Estimates, from a fitted model

Columns: ML-estimated optical dielectric constant; ML-estimated coefficient of thermal expansion [10⁻⁶ K⁻¹]; ML-estimated shear modulus [GPa]
scandium trihydride is 7.4 14 59
In1.982Cr0.018Se3 is 6.8 11 14
BaAuC4N5F6 is 2.61 25 6.9
P0.6As0.4I3 is 6.5 32 5.5
Al0.97In0.03N is 4.24 4.0 130
germanium monoxide is 6.1 16 33
potassium nickel bromide (K3Ni2Br7) is 3.18 32 8.0